A fitted model's guesses for known or invented materials (not first-principles results).

Q: What does an ML model of a dielectric-dependent hybrid with spin–orbit coupling give for the β-Al1.25In0.25Ga0.5O3–β-(AlxGa1−x)2O3 (x = 0.75) heterointerface, pseudomorphic on β-Al0.25Ga1.75O3(010) (remark: this method failed a lab check)?
A: The conduction band offset ΔEc (positive if lower in β-Al1.25In0.25Ga0.5O3) is 0.76 eV.

Q: What does an ML model of a dielectric-dependent hybrid with spin–orbit coupling give for β-Al0.25In0.5Ga1.25O3/β-In0.5Ga1.5O3 on β-AlIn0.5Ga0.5O3(001) (remark: this method failed a lab check)?
A: The conduction band offset ΔEc (positive if lower in β-Al0.25In0.5Ga1.25O3) is -0.15 eV.

Task: estimate the ML model of a dielectric-dependent hybrid with spin–orbit coupling result for the KxNa1−xTaO3 (x = 0.5)–KTaxNb1−xO3 (x = 0.25) heterointerface, pseudomorphic on LaAl0.75In0.25O3(001) (remark: this method failed a lab check).
Answer: conduction band offset ΔEc (positive if lower in K0.5Na0.5TaO3) -0.78 eV

Task: estimate the ML model of a dielectric-dependent hybrid with spin–orbit coupling result for Ba0.5Sr0.5Sn0.5Ti0.5O3/SrSnO3 on LaSc0.5In0.5O3(001) (remark: this method failed a lab check).
Answer: conduction band offset ΔEc (positive if lower in Ba0.5Sr0.5Sn0.5Ti0.5O3) -1.15 eV

Q: What does an ML model of a dielectric-dependent hybrid with spin–orbit coupling give for AgSbO3/BaZrO3 on SrZr0.75Hf0.25O3(001) (remark: this method failed a lab check)?
A: The conduction band offset ΔEc (positive if lower in AgSbO3) is 3.43 eV.

Q: What does an ML model of a dielectric-dependent hybrid with spin–orbit coupling give for PbSnO3/SrHf0.75Sn0.25O3 on BaTiO3(001) (remark: this method failed a lab check)?
A: The conduction band offset ΔEc (positive if lower in PbSnO3) is 2.57 eV.

Q: What does an ML model of a dielectric-dependent hybrid with spin–orbit coupling give for the β-(AlxIn1−x)2O3 (x = 0.75)–β-Ga2O3 heterointerface, pseudomorphic on β-In0.5Ga1.5O3(001) (remark: this method failed a lab check)?
A: The conduction band offset ΔEc (positive if lower in β-Al1.5In0.5O3) is -0.89 eV.

Task: estimate the ML model of a dielectric-dependent hybrid with spin–orbit coupling result for the β-Ga2O3–β-AlGaO3 heterointerface, pseudomorphic on β-Al0.5In0.25Ga1.25O3(001) (remark: this method failed a lab check).
Answer: conduction band offset ΔEc (positive if lower in β-Ga2O3) 0.89 eV